Estimates for ideal, clean interfaces

formula; theory; remark; result
R-3m LiPb(11-20) on Cmc21 Si2N2O(110); ML-r2SCAN+rVV10; this method failed a lab check: work of separation; work of separation (WoS) 1.7 J m⁻²
film of CoPt(100) on BaO(100); ML-r2SCAN+rVV10; this method failed a lab check: work of separation; work of separation (WoS) 1.2 J m⁻²
P63/mmc Zn(0001) on I-42d ZnGeAs2(110); ML-r2SCAN+rVV10; this method failed a lab check: work of separation; work of separation (WoS) 0.9 J m⁻²
film of Ta5N6(0001) on YGe(001); ML-r2SCAN+rVV10; -; work of separation (WoS) 2.1 J m⁻²
Cmcm Nb2B3(010) on Pnma Co2Si(101); ML-r2SCAN+rVV10; -; work of separation (WoS) 4.9 J m⁻²
film of Ti3AlN(100) on MgAg(100); ML-r2SCAN+rVV10; -; work of separation (WoS) 2.2 J m⁻²
Fd-3m LiGa(100) on Pm-3m Pd3Sn(100); ML-r2SCAN+rVV10; -; work of separation (WoS) 3.2 J m⁻²
film of WN(10-12) on RuAl(110); ML-r2SCAN+rVV10; -; work of separation (WoS) 4.4 J m⁻²
TiN(001) on top of YTaO4(−111); ML-r2SCAN+rVV10; this method failed a lab check: a work of adhesion's change between two substrates; interfacial cleavage energy 1.1 J m⁻²
film of Ti(10-10) on perovskite CaSnO3(010); ML-r2SCAN+rVV10; this method failed a lab check: work of separation; work of separation (WoS) 4.5 J m⁻²
film of MgPd(110) on Ni3C(10-14); ML-r2SCAN+rVV10; -; work of separation (WoS) 2.9 J m⁻²
film of Zr5Te6(10-11) on ZnTe(100); ML-r2SCAN+rVV10; this method failed a lab check: work of separation; work of separation (WoS) 0.4 J m⁻²
film of TaSi2(10-10) on Lu2Si2O7(010); ML-r2SCAN+rVV10; this method failed a lab check: work of separation; work of separation (WoS) 1.8 J m⁻²
film of ScPO4(110) on KH(100); ML-r2SCAN+rVV10; -; work of separation (WoS) 0.3 J m⁻²
film of Al(100) on Ba3As2O8(01-15); ML-r2SCAN+rVV10; this method failed a lab check: work of separation; work of separation (WoS) 0.8 J m⁻²
film of Ir3Si4(100) on MgSe(100); ML-r2SCAN+rVV10; this method failed a lab check: work of separation; work of separation (WoS) 0.9 J m⁻²
film of PtTe2(0001) on InP(111)A; ML-r2SCAN+rVV10; this method failed a lab check: work of separation; work of separation (WoS) 0.7 J m⁻²
film of Zr(10-11) on MgB9N(10-11); ML-r2SCAN+rVV10; this method failed a lab check: work of separation; work of separation (WoS) 4.5 J m⁻²
film of Mo3Ga(100) on Li(110); ML-r2SCAN+rVV10; -; work of separation (WoS) 2.2 J m⁻²
film of Ni3P(110) on NbRh3(110); ML-r2SCAN+rVV10; -; work of separation (WoS) 3.5 J m⁻²
film of PrN(100) on BaF2(111); ML-r2SCAN+rVV10; -; work of separation (WoS) 0.6 J m⁻²
P-3m1 Co2AlSi2(0001) on P63/mmc Lu(10-10); ML-r2SCAN+rVV10; -; work of separation (WoS) 3.7 J m⁻²
Pt(001) on top of ThO2(111); ML-r2SCAN+rVV10; this method failed a lab check: a work of adhesion's change between two substrates; interfacial cleavage energy 1.5 J m⁻²
Fddd RuAl2(101) on Pnma TlAgTe(100); ML-r2SCAN+rVV10; -; work of separation (WoS) 1.1 J m⁻²
film of NbSe2(0001) on RuO2(101); ML-r2SCAN+rVV10; -; work of separation (WoS) 0.5 J m⁻²
AgMg(110) on top of W5Si3(101); ML-r2SCAN+rVV10; this method has passed no lab check, and failed one on pairs that react; interfacial cleavage energy 2.5 J m⁻²
film of Cu(111) on PdSb2(110); ML-r2SCAN+rVV10; -; work of separation (WoS) 2.2 J m⁻²
film of AuSn(0001) on Cu3Ge(100); ML-r2SCAN+rVV10; -; work of separation (WoS) 1.8 J m⁻²
Fm-3m HoS(100) on Pmmm KAuO2(010); ML-r2SCAN+rVV10; this method failed a lab check: work of separation; work of separation (WoS) 0.4 J m⁻²
Pm-3m ZrRu(100) on Cmcm HfSi2(001); ML-r2SCAN+rVV10; -; work of separation (WoS) 4.5 J m⁻²
film of Mo(110) on MgSe2(110); ML-r2SCAN+rVV10; this method failed a lab check: work of separation; work of separation (WoS) 2.9 J m⁻²
film of Ni3S2(10-11) on YPt2(111); ML-r2SCAN+rVV10; -; work of separation (WoS) 2.6 J m⁻²